# Estimates from a network trained on simulations for possibly hypothetical materials (not simulated directly)

crystal, space group, system, method, remark, result
Pt3La on amorphous Al2O3 with 2 O/nm² between them, -, -, ML-DFT (r2SCAN), a learned potential made the glass; this method failed a lab check, effective work function (EWF) 4.49 eV
melt-quenched amorphous Zn₂₀.₉W₁₂.₅In₃.₃O₆₃.₃, -, -, ML-r2SCAN with HSE06's shift, a learned potential made the glass; this method failed a lab check, predicted Tauc band gap 3.94 eV
Nb4VNi4P4, I4/m, -, ML-DFT (r2SCAN), -, Drude plasma energy ħΩ_p 2.26 eV
amorphous Si51La24Mg17Al8 oxide, -, -, an ML model of a learned potential, -, mass density 3.58 g/cm³
"melt-quenched amorphous gallium-silicon-antimony-selenium (6 at.% Ga, 5 at.% Si, 21 at.% Sb and 68 at.% Se)", -, -, ML-r2SCAN+D3, a learned potential made the glass, predicted electronic band gap ignoring tail states 1.33 eV
CrI₃ bilayer (space group No. 12), -, -, ML-r2SCAN+rVV10, this method failed a lab check, interlayer separation energy 0.212 J m⁻²
monolayer WSe2 on TaN(100), -, -, ML-r2SCAN+rVV10 with HSE06 band edges, this method failed a lab check, n-type Schottky barrier height 0.44 eV
(001)-oriented In₃Ga₂Sn₃ surface, No. 71, -, ML-DFT (r2SCAN), -, surface energy 0.34 J m⁻²
Ca2AuAl, P21212, -, ML-DFT (r2SCAN), -, ΔHf -0.58 eV per atom
"Fm-3m Cu(100) on F-43m GaSb(100), fit 2", -, -, ML-r2SCAN+rVV10 with HSE06 band edges, this method failed a lab check, n-type Schottky barrier height 0.63 eV
Ca3Ir2O7, Cm, (130) surface, ML-DFT (r2SCAN), -, adsorption energy E_ads of H at the r2SCAN level -1.25 eV
NaPtAl, No. 44, "neutral Na vacancy, Na-rich regime", ML-DFT (r2SCAN), -, formation energy E_f 1.10 eV